Predictions of a model fitted to DFT for possibly hypothetical materials (not calculations)

Mg14CoSn (space group P-6m2, no. 187) was studied in ML-r²SCAN, where its predicted E_g equals 0.00 eV.
the interface between AlMg and ZrO2 was studied in ML-r²SCAN (remark: a learned potential made the glass; this method failed a lab check), where its EWF equals 3.54 eV.
the cubic NbRuSb (100)/delafossite CuCrO2 (1-102) heterointerface was studied in ML-r²SCAN+rVV10 with HSE06 band edges, where its valence band offset E_v(NbRuSb) − E_v(CuCrO2) equals 1.12 eV.
Within ML-r²SCAN+U, Pd3MnO4 (space group I4/mmm) (remark: without LO-TO splitting) is found to have a highest-frequency Γ mode without LO–TO splitting of 603 cm^-1.
Within ML-r²SCAN, Mg-Al-O-N glass (cation ratio Mg:Al = 55:45, N/(N+O) = 0.32) (remark: a learned potential made the glass) is found to have a static dielectric constant of 10.0.
A neutral Sb vacancy (VSb) in Sc2SbAs (space group I-42d, no. 122) (at the Sb-rich extreme) was studied in ML-r²SCAN+rVV10, where its formation enthalpy equals 3.39 eV.
Within ML-r²SCAN+rVV10 with HSE06 band edges, Ca(111) on SrO-ended SrTiO3(001) (cubic perovskite structure) is found to have a Schottky barrier height for electrons of 0.07 eV.
Within ML-r²SCAN+rVV10 with HSE06 band edges, tetragonal YSi2 (101)/cubic GaN (110) (remark: this method failed a lab check) is found to have a Schottky barrier height for electrons of 0.75 eV.
The (112) face of Lu2HfRuO6 (space group P21/c, no. 14) was studied in ML-r²SCAN, where its surface energy equals 1.62 J/m2.
Within ML-r²SCAN, Mo with Al in solid solution (500 K) is found to have a grain-boundary segregation free energy ΔG_seg of -0.25 eV.
LiTaO3 (10−10) covered by Nb (110) was studied in ML-r²SCAN+rVV10 with HSE06 band edges, where its Schottky barrier height for electrons equals 0.84 eV.
Within ML-r²SCAN, the (100) face of Co2Hf2NbN5 (space group Cmc21, no. 36) is found to have a surface energy of 1.84 J/m2.
Within ML-r²SCAN+D4, LaBiO3 (space group P21/m, no. 11) is found to have an average lattice thermal conductivity κ_L at 300 K without isotope scattering (Boltzmann transport equation, r2SCAN) of 3.5 W/(m K).
The (110) face of CrVO4 (space group Pmn21, no. 31) was studied in an ML model of the study of adsorption in HSE06 (starting from r²SCAN's structures), where its DFT-HSE06 adsorption energy of atomic hydrogen equals -1.35 eV.
Ba4TaCrH17C6O5 (space group P-1, no. 2) was studied in ML-r²SCAN+rVV10, where its effective mass of holes equals 28.3 m0.
Within ML-r²SCAN, TiTaVSc (space group P4mm, no. 99) is found to have a G of 44.8 GPa.
amorphous Ge28Te44Se21S7 was studied in ML-r²SCAN (remark: a learned potential made the glass), where its static dielectric constant equals 16.7.
Ta3N5 (011) covered by Al (111) was studied in ML-r²SCAN+rVV10 (remark: this method failed a lab check), where its work of separation (WoS) equals 1.40 J/m2.
Ge–As–S glass (33 at.% Ge, 7 at.% As and 60 at.% S) was studied in ML-r²SCAN+D3 (remark: a learned potential made the glass), where its ΔE_f equals -0.23 eV atom⁻¹.
Within ML-r²SCAN, Li6SiSn2GeS8 (space group P1) is found to have a formation energy per atom of -1.05 eV atom⁻¹.
Within ML-r²SCAN with HSE06 band edges, an YSi contact on c-BN (001) (remark: this method failed a lab check) is found to have a Schottky barrier height for electrons of 3.39 eV.
Cs4Mg9Be6H34 (space group C2/m, no. 12) was studied in ML-HSE06, where its predicted E_g equals 4.71 eV.
Within ML-r²SCAN+U+rVV10, BiO(NO3) (space group Aem2, no. 39) is found to have a predicted E_g of 3.29 eV.
Co4NiFe (space group Pmmm) was studied in ML-r²SCAN, where its predicted E_g equals 0.00 eV.